| Crystal | Symmetry | Functional | Result |
|---|---|---|---|
| Na2LuO2(OH) | Pnma | ML-r2SCAN | phonon free energy at 50 K 87.4 meV per atom |
| Al2 Ni1 Rh2 Zn1 Zr3 | Pnnm | ML-r2SCAN | T_vis of a 10 nm film 17.8 % |
| Mg2 S1 Se3 Zn2 | P1 | ML-r2SCAN+rVV10 and r2SCAN | largest energy harvesting figure of merit e31,f²/ε 0.89 GPa |
| SrCaPb | Pnma | ML-r2SCAN | Debye characteristic temperature from the first moment of the phonon spectrum 192 K |